# Machine-learning estimates for real and hypothetical materials

According to ML-r²SCAN, orthorhombic Sr3Ni4Pt2Si6 (space group #71) has a N(E_F) of 0.425 per eV per atom.
At the ML-r²SCAN level, rhombohedral EuBAs2 (space group #167) shows a N(E_F) of 0.580 per eV per atom.
According to ML-r²SCAN, rhombohedral KTi3N4 (space group #166) has a N(E_F) of 0.246 per eV per atom.
At the ML-r²SCAN level, Sc5MgZr2 (space group P-1) shows a N(E_F) of 1.08 per eV per atom.
According to ML-r²SCAN, tetragonal MgPt12Pd3 (space group #123) has a N(E_F) of 1.33 per eV per atom.
At the ML-r²SCAN level, orthorhombic Ca2Ag3In5 (space group #36) shows a N(E_F) of 0.385 per eV per atom.
According to ML-r²SCAN, trigonal LaAl2In6Ga2 (space group #164) has a N(E_F) of 0.426 per eV per atom.
At the ML-r²SCAN level, cubic RhPdAuGe (space group #216) shows a N(E_F) of 0.586 per eV per atom.
At the ML-r²SCAN level, hexagonal Ta3Mg3IrCu2 (space group #189) shows a N(E_F) of 0.647 per eV per atom.
At the ML-r²SCAN level, monoclinic Cu2Au3Sn8 (space group #10) shows a N(E_F) of 0.386 per eV per atom.
According to ML-r²SCAN, K2Cr3S6 (space group C2/m) has a N(E_F) of 0.421 per eV per atom.
According to ML-r²SCAN, trigonal Hf3Sc5CdNi2Ge4C4 (space group #164) has a N(E_F) of 0.298 per eV per atom.
According to ML-r²SCAN, hexagonal Nb2Cr3Mn (space group #194) has a N(E_F) of 0.84 per eV per atom.
At the ML-r²SCAN level, tetragonal Zr3Mn7Ge2Rh2Au12 (space group #129) shows a N(E_F) of 0.435 per eV per atom.
According to ML-r²SCAN, Ba2SrPtMg6 (space group Fm-3m) has a N(E_F) of 0.518 per eV per atom.
At the ML-r²SCAN+rVV10 level, monoclinic Y4GeSbSe2 (space group #10) shows a N(E_F) of 0.225 per eV per atom.